formula & space group & functional & intraband plasma frequency [eV] \\
\hline
Cr4VTe8 & P-3m1 & ML-r2SCAN+rVV10 & 1.93 \\